Estimates from a network trained on simulations (not simulated directly).

crystal; symmetry; theory; result
La₂GdTaO₇; #146; ML-r2SCAN; Poisson ratio 0.298
LaCu₂P₂; #139; ML-r2SCAN; imaginary part of the dielectric constant due to interband transitions at 2 eV 15.1